Compound & Symmetry & Method & Result \\
\hline
IrPtZn5 & P4/mmm & ML-r2SCAN & ω_p 6.3 eV \\
Mn2GaSi & P2_1 & ML-r2SCAN & ω_p 2.3 eV \\
Ca4CrP3PdPt7 & P-6 & ML-r2SCAN & ω_p 2.4 eV \\
ZrPt2 & Cmcm & ML-r2SCAN & ω_p 4.2 eV \\
NiIrFe & P2_1/m & ML-r2SCAN & ω_p 3.9 eV \\
ScZrCu4Al2 & P4/mmm & ML-r2SCAN & ω_p 4.5 eV \\
CrPd5Te & P4/mmm & ML-r2SCAN & Drude plasma frequency calculated with r2SCAN 3.3 eV \\
BaSr2Au3 & P4/mmm & ML-r2SCAN & ω_p 4.9 eV \\
Sr2ZrNbMo2N6 & P-3m1 & ML-r2SCAN & ω_p 3.2 eV \\
La6FeRh2 & P-62m & ML-r2SCAN & ω_p 2.1 eV \\
Y3Al4Fe8Si10 & P-3 & ML-r2SCAN & ω_p 1.5 eV \\
Ca6Al15Zn9AgSn3 & R3m & ML-r2SCAN & ω_p 3.2 eV \\
PtInGa2 & Cmcm & ML-r2SCAN & ω_p 5.5 eV \\
CeRhIn & P-62m & ML-r2SCAN & ω_p 2.2 eV \\
Sc5MgRe4 & P4/mmm & ML-r2SCAN & ω_p 4.8 eV \\
CsHf2P2Pd2 & Amm2 & ML-r2SCAN & ω_p 2.8 eV \\
LaRh4In & F-43m & ML-r2SCAN & ω_p 3.7 eV \\
WVB2 & Amm2 & ML-r2SCAN & ω_p 5.9 eV \\
Pd2Rh5InSi2 & P4/mbm & ML-r2SCAN & ω_p 3.7 eV \\
Lu4Ga3Ge & Pmm2 & ML-r2SCAN & ω_p 3.5 eV \\
Sn3YTe4 & Cmmm & ML-r2SCAN+rVV10 & ω_p 3.1 eV \\
Ba2PdAl10 & I4/mmm & ML-r2SCAN & ω_p 3.7 eV \\
TbZnIn2NiPt5 & Cc & ML-r2SCAN & ω_p 3.4 eV \\
In7Sn5Bi & Cm & ML-r2SCAN & ω_p 5.1 eV \\